{"formula": "thulium rhodium telluride (TmRhTe₄)", "sg": "Pbam", "xc": "ML-DFT (r2SCAN)", "lowest plasma frequency ω_p [eV]": 1.05}
{"formula": "Zr₃Pt₂Sn₃ intermetallic", "sg": "Pbam", "xc": "ML-DFT (r2SCAN)", "lowest plasma frequency ω_p [eV]": 2.22}
{"formula": "scandium palladium zinc germanide (Sc₃PdZn₃Ge₂)", "sg": "P-62m", "xc": "ML-DFT (r2SCAN)", "lowest plasma frequency ω_p [eV]": 2.53}
{"formula": "Ge5Pt6Au", "sg": "Cmmm", "xc": "ML-DFT (r2SCAN)", "lowest plasma frequency ω_p [eV]": 4.00}
{"formula": "calcium gold antimonide (Ca₂Au₆Sb)", "sg": "P-3", "xc": "ML-DFT (r2SCAN)", "lowest plasma frequency ω_p [eV]": 3.39}
{"formula": "VRhIr4", "sg": "C2/m", "xc": "ML-DFT (r2SCAN)", "lowest plasma frequency ω_p [eV]": 4.47}
{"formula": "Hf₄Zn₂CN", "sg": "P-3m1", "xc": "ML-DFT (r2SCAN)", "lowest plasma frequency ω_p [eV]": 2.18}
{"formula": "BaScTi intermetallic", "sg": "Imma", "xc": "ML-DFT (r2SCAN)", "lowest plasma frequency ω_p [eV]": 1.30}
{"formula": "scandium titanium nitride (ScTi₂N₉)", "sg": "P4/mmm", "xc": "ML-DFT (r2SCAN)", "lowest plasma frequency ω_p [eV]": 2.20}
{"formula": "NiMg2Cu", "sg": "Cmcm", "xc": "ML-DFT (r2SCAN)", "lowest plasma frequency ω_p [eV]": 4.90}
{"formula": "HfSb₂Ga₂", "sg": "I4/mmm", "xc": "ML-DFT (r2SCAN)", "lowest plasma frequency ω_p [eV]": 3.20}
{"formula": "Ca₃Ni₈As₃P₆Rh₄", "sg": "P4/mmm", "xc": "ML-DFT (r2SCAN)", "lowest plasma frequency ω_p [eV]": 2.34}
{"formula": "Y₈Si₃NSe₄", "sg": "R-3m", "xc": "ML-DFT (r2SCAN)", "lowest plasma frequency ω_p [eV]": 2.62}
{"formula": "Sr₂Pt₃YSn₄ intermetallic", "sg": "P-4m2", "xc": "ML-DFT (r2SCAN)", "lowest plasma frequency ω_p [eV]": 2.56}
{"formula": "Ca₈Os₄In intermetallic", "sg": "C2/m", "xc": "ML-DFT (r2SCAN)", "lowest plasma frequency ω_p [eV]": 1.49}
{"formula": "Cu₃Sn₅Te₃Pd₆S₅", "sg": "I4/mcm", "xc": "ML-DFT (r2SCAN)", "lowest plasma frequency ω_p [eV]": 1.34}